Provenance: each value below was estimated by a machine-learned model emulating the named method, and none was calculated or measured. Some random noise has been added.

Our surrogate HSE06 estimate of the binding energy (energy released when two neutral defects form a neutral pair) for the 1NN complex of F occupying one Si site with the La_Ge substitutional defect in SiGe is about 4.00 eV.
The neutral-pair binding energy for Ga substituting for Ge adjacent to a single Mn interstitial in SiGe, according to surrogate HSE06, is 1.5 eV.
The surrogate HSE06 binding energy (energy released when two neutral defects form a neutral pair) for Ta at an interstitial site adjacent to a single F atom replacing Si in silicon is about 2.9 eV.
Surrogate HSE06 puts the defect binding energy (pair and separate parts all uncharged, positive means bound) for substitutional Be on the Si site immediately neighbouring an interstitial W atom in SiGe at about 2.2 eV.
The surrogate HSE06 functional places the sequential binding energy (energy with which the preformed neutral cluster holds one further neutral interstitial) for the complex formed when the Hf_i defect joins a complex of one vacancy and two Mg on adjoining lattice sites in silicon at about 2.50 eV.
Next is an interstitial Cr atom added to the vacancy-centred S4V cluster in silicon (remark: all defects neutral), where surrogate HSE06 puts the binding energy of the added interstitial at about 0.0 eV.
Question: For a single Cd atom replacing Ge as a nearest neighbour of one Ta atom in an interstitial position in Ge, what is the pair binding energy (energy of the isolated neutral defects minus that of the neutral pair) in surrogate HSE06? Answer: 1.6 eV.
Density functional theory with surrogate HSE06 puts the interstitial binding energy (relative to the existing neutral cluster and a distant neutral interstitial, positive if bound) for the Au interstitial trapped by a dopant-vacancy complex of composition BiV in Ge at 4.2 eV.
If surrogate HSE06 is used for a pair of adjacent defects in SiGe comprising the Ge monovacancy and Al substituting for Si, the resulting neutral-pair binding energy is about 1.17 eV.
The surrogate HSE06 value of the defect-pair binding energy (all species neutral, positive for attraction) for Te at a site normally held by Ge in the first coordination shell of Se at a site normally held by Ge in Ge (Fd-3m) is about 1.5 eV.
